The neutral S vacancy (V_S) in SbS4 in C2/c (S-rich) was studied in ML-r²SCAN+rVV10, where its E_f equals 0.1 eV.